Surrogate-model predictions

Ga(010) in contact with Ta2C(0001)
functional: surrogate r2SCAN+rVV10
remark: this method has passed no lab check, and failed one on pairs that react
interfacial work of separation: 3.87 J/m2

Pnma TiSi(210) on I4/mcm V5Si3(101)
functional: surrogate r2SCAN+rVV10
interfacial work of separation: 3.5 J/m2

Fd-3m YIr2(111) on P63/mmc Ti(0001)
functional: surrogate r2SCAN+rVV10
interfacial work of separation: 4.26 J/m2

Cmmm BiTi8O7(010)/Fdd2 Sr3As4(010) interface
functional: surrogate r2SCAN+rVV10
remark: this method failed a lab check: work of separation
interfacial work of separation: 1.12 J/m2

Na(110) in contact with VC(110)
functional: surrogate r2SCAN+rVV10
remark: this method has passed no lab check, and failed one on pairs that react
interfacial work of separation: 1.82 J/m2

Fm-3m SrF2(110)/F-43m CdTe(110) interface
functional: surrogate r2SCAN+rVV10
interfacial work of separation: 0.25 J/m2

Pm-3m ScPd3(100)/P6_3/mmc Os(0001) interface
functional: surrogate r2SCAN+rVV10
interfacial work of separation: 4.3 J/m2

I4/mmm Ca4Sb2O(001) on I-42m Zr3GeO8(101)
functional: surrogate r2SCAN+rVV10
interfacial work of separation: 1.63 J/m2